| Formula | Space group | Theory | Remark | Result |
|---|---|---|---|---|
| Nb4Rh17Te4 | C222 | ML-DFT (r2SCAN) | - | rigidity modulus 61 GPa |
| amorphous Ta77La19Ti4 oxide | - | ML-r2SCAN+rVV10 | a learned potential made the glass | energy of formation from the elements -3.20 eV/atom |
| ZrIr2 on AlGaN2(0001) | - | ML-r2SCAN with HSE06 band edges | this method failed a lab check | barrier height Φ$_{Bn}$ 1.60 eV |
| a-Lu$_{18.8}$Mg$_{13.1}$Si$_9$O$_{59.2}$ | - | ML-DFT (r2SCAN) | a learned potential made the glass | static dielectric constant 11.4 |